ML estimates (not calculations):

At the ML-DFT (r2SCAN) level, Cr3Mn5 (Amm2) shows an AU of 0.59.
At the ML-DFT (r2SCAN) level, Al3Nb2Zn4 (C2/m) shows a root mean square (RMS) electron velocity on the Fermi surface of 4.95 ×10⁵ m/s.
According to ML-DFT (r2SCAN), Ag3TiF7 (Cm) has a maximum phonon gap of 55 1/cm.
According to ML-DFT (r2SCAN), AlZr3Si2Te3 (Pmmn) has a magnetization M of 0.000 Bohr magnetons per atom.